Compound; Theory; Remark; ΔEf [eV/atom]
amorphous cobalt-iron-boron alloy (73 at.% Co, 3 at.% Fe and 24 at.% B); ML-r2SCAN; a learned potential made the glass; 0.01